Estimated by a model fitted to DFT

| Compound | Functional | Remark | Work of separation W_sep [J/m^2] |
|---|---|---|---|
| SrCu2O2(100) with a PdCoO2(0001) overlayer | ML-estimated r2SCAN+rVV10 | this method failed a lab check: work of separation | 2.14 |
| Pnma PdSi(011) on Pnma PdGe(011) | ML-estimated r2SCAN+rVV10 | - | 2.59 |
| FeAl3Si2(100) with a RuO2(110) overlayer | ML-estimated r2SCAN+rVV10 | - | 2.72 |
| hexagonal GaN(10-10) with a Cu3Al(001) overlayer | ML-estimated r2SCAN+rVV10 | this method failed a lab check: work of separation | 2.19 |
| Y2MoO6(110) with a LaRu2(111) overlayer | ML-estimated r2SCAN+rVV10 | this method failed a lab check: work of separation | 1.88 |
| I4/mmm WSi2(001) on Pm-3m ErMg(100) | ML-estimated r2SCAN+rVV10 | - | 3.73 |
| P21/m Ir4Si5(001) on I4/mcm Co2B(110) | ML-estimated r2SCAN+rVV10 | - | 4.92 |
| Ac2O3(0001) with a CaCd2Sb2(0001) overlayer | ML-estimated r2SCAN+rVV10 | - | 0.78 |
| Sb2Te2Se(0001) with a cubic ZnS(111)B overlayer | ML-estimated r2SCAN+rVV10 | - | 0.36 |
| TaN-terminated ε-TaN-type TaN(0001) covered by V(110) | ML-estimated r2SCAN+rVV10 | this method has passed no lab check, and failed one on pairs that react | 4.77 |
| Bi2TeO5(100) with a ScGe(010) overlayer | ML-estimated r2SCAN+rVV10 | this method failed a lab check: work of separation | 1.37 |
| ThN(100) with a Ba2Nb5O9(001) overlayer | ML-estimated r2SCAN+rVV10 | - | 1.89 |